Estimates for ideal, clean interfaces

the NaCl-type ThSe(100)/cubic ZnS(100) interface was studied in ML-r²SCAN+rVV10 (remark: this method failed a lab check: work of separation), where its work of interfacial separation equals 1 J/m2.
Within ML-r²SCAN+rVV10, the tetragonal MoO2(101)/tetragonal Fe2B(211) interface is found to have a work of interfacial separation of 2.3 J/m2.
Within ML-r²SCAN+rVV10, the cubic Fe3O4(100)/orthorhombic PdSe2(001) interface (remark: this method failed a lab check: work of separation) is found to have a work of interfacial separation of 1 J/m2.
the δ-Ni2Si(001)/cubic HfW2(100) interface was studied in ML-r²SCAN+rVV10, where its work of interfacial separation equals 5.2 J/m2.
Within ML-r²SCAN+rVV10, the cubic HfN(100)/tetragonal MnIr(110) interface is found to have a work of interfacial separation of 3.2 J/m2.
Within ML-r²SCAN+rVV10, the hexagonal Co(0001)/orthorhombic BaAu2P4(001) interface (remark: this method failed a lab check: work of separation) is found to have a work of interfacial separation of 2.8 J/m2.
the fcc Pt(111)/cubic TiRu(111) interface was studied in ML-r²SCAN+rVV10, where its work of interfacial separation equals 5.6 J/m2.
a film of Fe(110) on TiO2(001) (anatase structure) was studied in ML-r²SCAN+rVV10 (remark: this method failed a lab check: a work of adhesion's change between two substrates), where its work of separation (WoS) equals 1.9 J/m2.
Within ML-r²SCAN+rVV10, the orthorhombic SiS2(100)/orthorhombic BaGeO3(001) interface is found to have a work of interfacial separation of 0.2 J/m2.
La(111) on NiSi2(110) (fluorite structure) was studied in ML-r²SCAN+rVV10 (remark: this method has passed no lab check, and failed one on pairs that react), where its work of separation (WoS) equals 2.8 J/m2.
Within ML-r²SCAN+rVV10, the monoclinic Pt5Se4(001)/face-centered cubic Ag(110) interface is found to have a work of interfacial separation of 1.5 J/m2.
the orthorhombic Mo2C(101)/hexagonal MoC(10-10) interface was studied in ML-r²SCAN+rVV10, where its work of interfacial separation equals 5.1 J/m2.
the cubic ZnS(111)B/cubic Ar(111) interface was studied in ML-r²SCAN+rVV10, where its work of interfacial separation equals 0.1 J/m2.
Within ML-r²SCAN+rVV10, the hexagonal ZrNi3(10-10)/tetragonal CuInS2(110) interface (remark: this method failed a lab check: work of separation) is found to have a work of interfacial separation of 2.2 J/m2.
the tetragonal MnPd(110)/cubic CoSi2(111) interface was studied in ML-r²SCAN+rVV10, where its work of interfacial separation equals 3.2 J/m2.
Within ML-r²SCAN+rVV10, the cubic KBr(100)/cubic ScAuSn(110) interface is found to have a work of interfacial separation of 0.5 J/m2.
Fm-3m Au(100) on R-3m Bi4Se3(0001) was studied in ML-r²SCAN+rVV10, where its work of interfacial separation equals 1.1 J/m2.
the trigonal PtSe2(0001)/tetragonal ScVO4(101) interface was studied in ML-r²SCAN+rVV10 (remark: this method failed a lab check: work of separation), where its work of interfacial separation equals 0.4 J/m2.
the rhombohedral RbLaS2(10-14)/antifluorite Na2Te(110) interface was studied in ML-r²SCAN+rVV10, where its work of interfacial separation equals 0.4 J/m2.
the monoclinic TaSb2(10-1)/tetragonal TaO2(100) interface was studied in ML-r²SCAN+rVV10, where its work of interfacial separation equals 0.8 J/m2.
the perovskite YScO3(100)/ilmenite-type CaSnO3(10-14) interface was studied in ML-r²SCAN+rVV10, where its work of interfacial separation equals 2.3 J/m2.
the cubic Nb3Al2C(100)/1T-PtTe2(0001) interface was studied in ML-r²SCAN+rVV10, where its work of interfacial separation equals 1.5 J/m2.
Within ML-r²SCAN+rVV10, the cubic Cu3TaSe4(100)/orthorhombic ZnSb(100) interface is found to have a work of interfacial separation of 0.5 J/m2.
Within ML-r²SCAN+rVV10, the orthorhombic BaPd(010)/tetragonal LuPO4(110) interface (remark: this method failed a lab check: work of separation) is found to have a work of interfacial separation of 0.7 J/m2.
the body-centered tetragonal In(101)/monoclinic NbAs2(10-1) interface was studied in ML-r²SCAN+rVV10, where its work of interfacial separation equals 1.3 J/m2.
Within ML-r²SCAN+rVV10, I4/mmm ZrH2(101) on P42/mnm SnO2(101) (remark: this method failed a lab check: work of separation) is found to have a work of interfacial separation of 3.3 J/m2.
the CsCl-type TbZn(110)/monoclinic AlNbO4(001) interface was studied in ML-r²SCAN+rVV10 (remark: this method failed a lab check: work of separation), where its work of interfacial separation equals 1.3 J/m2.
Within ML-r²SCAN+rVV10, the tetragonal CuAu(001)/bcc Cs(111) interface is found to have a work of interfacial separation of 1 J/m2.
Pca21 HfO2(110) on I222 Ag2BaSnSe4(001) was studied in ML-r²SCAN+rVV10, where its work of interfacial separation equals 0.7 J/m2.
Pm-3m CoGa(111) on P-1 Bi4O7(010) was studied in ML-r²SCAN+rVV10 (remark: this method failed a lab check: work of separation), where its work of interfacial separation equals 1.7 J/m2.
the hexagonal Nb3S4(10-10)/orthorhombic CrSBr(001) interface was studied in ML-r²SCAN+rVV10 (remark: this method failed a lab check: work of separation), where its work of interfacial separation equals 0.7 J/m2.
the orthorhombic BaPd(010)/fluorite-type PrH2(110) interface was studied in ML-r²SCAN+rVV10, where its work of interfacial separation equals 0.8 J/m2.